CaGa2N2 in R-3m, (10-11) surface, from the bulk band edges / ML-r²SCAN+rVV10 / ionization potential 2.90 eV